Crystal & Symmetry & Case & Functional & Remark & Result \\
\hline
BaGa2Se2Te2 & Cccm & - & ML-r2SCAN+rVV10 & without LO-TO splitting & top zone-centre optical mode 269 cm-1 \\
Si3H3MnNaO6 & P213 & - & ML-HSE06 & - & electronic dielectric constant 2.38 \\
CoFe8Zn & P3 & - & ML-PBEsol & - & resistivity ρ at 300 K 13.4 uOhm cm \\
PtGa2O5 & C2/m & (110) surface & ML-r2SCAN & - & ionization potential (IP) 6.58 eV \\